These calculated values have been blurred a little, so none is exact

* monoclinic HfO2 (P21/c), Mg on Hf's site next to W on Hf's site: approximate hybrid DFT (HSE06) (remark: the host may rearrange around Mg_Hf–W_Hf(+2)) (0/2+) defect level above the top of the valence band 1.05 eV
* AlN, germanium–yttrium defect pair ($\mathrm{Ge_{Al}}$–$\mathrm{Y_{Al}}$): approximate hybrid DFT (HSE06) (remark: the host may rearrange around Ge_Al–Y_Al(-1)) (−/+) defect level above the top of the valence band 4.6 eV
* HfZrO$_4$ (Pc), aluminum–tantalum defect pair ($\mathrm{Al_{Zr}}$–$\mathrm{Ta_{Hf}}$), ordered alloy: approximate hybrid DFT (HSE06) (remark: some electrons of Al_Zr–Ta_Hf(-3) may be the host's own; some electrons of Al_Zr–Ta_Hf(-4) may be the host's own) (4−/3−) defect level above the top of the valence band 5.18 eV